Estimates, from a fitted model

# ML-estimated direct gap [eV]; ML-estimated atomic volume [Å³]; ML-estimated bulk modulus B [GPa]
Pb₀.₆Ca₀.₄Hf₀.₉₉₅Mn₀.₀₀₅O₃ = 4.12 13.59 150
Li₀.₈K₀.₂IO₄ = 3.71 13.91 31
BiS0.56Se0.44F = 2.07 20.8 46
Ba₂Bi₀.₆Al₀.₄NbO₆ = 3.50 14.50 130
Te₀.₂₆S₀.₇₄ = 2.06 26.0 14
strontium gadolinium zirconium oxide (SrGd₂Zr₃O₁₀) = 5.22 13.64 160
VAg3SeS3 = 1.74 24.1 30
SmSi₆N₉ = 4.99 11.39 180
BiPt3BrO7 = 1.67 14.07 130
K2Si6PdN10 = 3.53 12.35 140
zinc oxide (Zn₄O₃) = 2.25 12.09 130
rubidium silver bismuth chloride (Rb₂AgBiCl₆) = 3.53 30.5 27
PrTe3B = 1.23 29.0 37
CeAg2O2 = 1.82 16.25 90
CaHg₂Ge₂S₇ = 2.78 23.2 40
SmAgSe2 = 1.83 25.0 56
Sn0.82In0.18S = 1.45 24.4 36
calcium tantalum copper telluride (CaTaCuTe₃) = 0.61 25.7 44
Ba₃Si₂Te₃Se₄ = 2.01 32.4 30
lutetium bismuth nitride (Lu₀.₉₂Bi₀.₀₈N) = 1.34 14.02 180
strontium sodium thulium selenide (SrNaTmSe₃) = 3.44 26.3 43
Ba₈Nb₃Bi₃Ru₂O₂₄ = 1.55 15.01 130
Sn0.01P0.99 = 1.46 20.7 24
terbium silver bromide (Tb₂AgBr₇) [Fd3̄m, #227] = 4.00 30.1 25